triclinic Nb2TaNa4SbO12 [#2], at T = 300 K | ML-r²SCAN | isochoric heat capacity: 2.7 MJ/(m³ K)